Machine-learning estimates, not calculations

estimated HSE06 gives a complex of Ga substituting for Si and the Na-on-Si substitution at nearest-neighbour separation in α-quartz SiO2 (P3221) (remark: shallow levels aren't counted) a E_C − ε(-3/-4) of 2.63 eV.

estimated HSE06 predicts that a nearest-neighbor pair of a V_O vacancy and zirconium replacing a beryllium atom in wurtzite BeO (remark: shallow levels aren't counted) has an energy of the -2/-3 transition below the conduction band bottom of 0.6 eV.

ML-estimated HSE06 gives Au occupying one C site adjacent to the Al_C substitutional defect in cubic diamond (C) (remark: shallow levels aren't counted) an energy of the 0/-1 transition below the conduction band bottom of 2.86 eV.

ML-HSE06 gives Ga on N's site next to a vacancy of N in 2H-AlN (remark: shallow levels aren't counted) a depth of the -1/-2 level below the CBM of 0.7 eV.

ML-predicted HSE06 gives the Ta_In substitutional defect paired with an extra Ni atom between lattice sites at nearest-neighbour distance in zinc-blende InP (remark: shallow levels aren't counted) a +1/0 level below the conduction band minimum of 0.22 eV.

ML-estimated HSE06 gives the 1NN complex of Sr occupying one Zr site with one B atom in place of a host Zr atom in monoclinic ZrO2 (P21/c) (remark: shallow levels aren't counted) a transition level below conduction band (0/-1) of 4.29 eV.

ML-HSE06 predicts that the Ag_W-Mg_W complex in bulk 2H-WS2 (remark: shallow levels aren't counted) has a 0/-1 transition level relative to the CBM (downward) of 1.2 eV.

ML-HSE06 gives Re on Ga's site next to S on As's site in zinc-blende GaAs (F-43m) (remark: shallow levels aren't counted) a depth of the +2/+1 level below the CBM of 1.23 eV.

ML-predicted HSE06 predicts that Ga on Sn's site next to Ge on Sn's site in rutile SnO2 (remark: shallow levels aren't counted) has a charge transition level (+1/0) below the conduction band minimum of 2.47 eV.

estimated HSE06 gives a complex of a N atom occupying an O site and P in place of one O atom in polar orthorhombic HfO2 (Pca21) (remark: shallow levels aren't counted) a transition level below conduction band (+2/0) of 3.19 eV.

ML-predicted HSE06 gives the first-neighbour pair formed by one Cl atom in place of a host Te atom and Y occupying one Zn site in ZnTe (F-43m) (remark: shallow levels aren't counted) a E_C − ε(+2/0) of 0.9 eV.

ML-estimated HSE06 predicts that an O vacancy next to an extra, interstitial Be atom in quartz-type GeO2 (remark: shallow levels aren't counted) has a transition level below conduction band (+4/+2) of 3.94 eV.

surrogate HSE06 gives Na on Mo's site next to Se on S's site in 2H-MoS2 (remark: shallow levels aren't counted) a depth of the -1/-2 level below the CBM of 0.68 eV.

ML-estimated HSE06 gives a complex of yttrium at a silicon site and interstitial oxygen in β-Si3N4 (remark: shallow levels aren't counted) a transition level below conduction band (+1/0) of 5.47 eV.

estimated HSE06 predicts that the Cd_Si substitutional defect immediately neighbouring the Fe-on-Si substitution in Si2N2O (Cmc21) (remark: shallow levels aren't counted) has a ε(-3/-4) measured down from the conduction band edge of 1.12 eV.

estimated hybrid DFT (HSE06) predicts that interstitial Na next to interstitial vanadium (V, which isn't a vacancy) in zinc-blende SiGe (F-43m) (an ordered alloy) (remark: shallow levels aren't counted) has a transition level below conduction band (+1/0) of 0.18 eV.

ML-predicted HSE06 predicts that a nearest-neighbor pair of Zr at a C site and Ge on the C site in 3C-SiC (remark: shallow levels aren't counted) has an energy of the +1/0 transition below the conduction band bottom of 0.75 eV.

ML-HSE06 predicts that the Ca_Cu-Hf_Cu pair in cuprite (Cu2O) (remark: shallow levels aren't counted) has a transition level below conduction band (+1/0) of 0.67 eV.

ML-predicted HSE06 gives the first-neighbour pair formed by a single Fe interstitial and Cu at a site normally held by Zn in wurtzite ZnO (remark: shallow levels aren't counted) a +1/0 level below the conduction band minimum of 0.39 eV.

ML-estimated HSE06 predicts that a C_La substitution next to substitutional carbon on the oxygen sublattice in hexagonal La2O3 (remark: shallow levels aren't counted) has a transition level below conduction band (-3/-5) of 0.65 eV.

ML-HSE06 predicts that Fe substituting for Ga as a nearest neighbour of the Sc_Ga substitutional defect in beta-Ga2O3 (remark: shallow levels aren't counted) has a charge transition level (+1/0) below the conduction band minimum of 3.46 eV.

estimated HSE06 gives W occupying one Ga site next to Sn at a site normally held by Ga in zinc-blende GaP (F-43m) (remark: shallow levels aren't counted) a charge transition level (+3/+2) below the conduction band minimum of 2.06 eV.

estimated HSE06 gives a nearest-neighbor pair of molybdenum on the boron site and carbon in place of one nitrogen atom in h-BN (remark: shallow levels aren't counted) a transition level below conduction band (+1/0) of 3.14 eV.

estimated HSE06 gives Pt on Si's site next to interstitial Cr in c-Si (remark: shallow levels aren't counted) a +1/0 transition level relative to the CBM (downward) of 0.78 eV.